ordered Sr1.5Ca1.5CrN4 (P212121)
functional: ML-r2SCAN meta-GGA
hole eff. mass: 7 m₀

Cs2ZrAg2O4 (C222)
functional: ML-r2SCAN+rVV10
hole eff. mass: 1.8 m₀

Ca7SnGe4Br21Cl3 (P-31m)
functional: ML-r2SCAN+rVV10
hole eff. mass: 1.6 m₀

ZrSi2O6 (C2/c)
functional: ML-r2SCAN meta-GGA
hole eff. mass: 4 m₀

Mg(SH)Cl (P63mc)
functional: ML-r2SCAN+rVV10, averaged at 300 K
direction-averaged hole mass: 2.0 m₀

ordered Sr5.75Ca0.25HfO8 (Cmmm)
functional: ML-r2SCAN meta-GGA
hole eff. mass: 2.8 m₀

Si15H12F2O2 (P-1)
functional: ML-r2SCAN+rVV10
hole eff. mass: 1.9 m₀

GaTaO4 (Cmmm)
functional: ML-r2SCAN meta-GGA
hole eff. mass: 1.8 m₀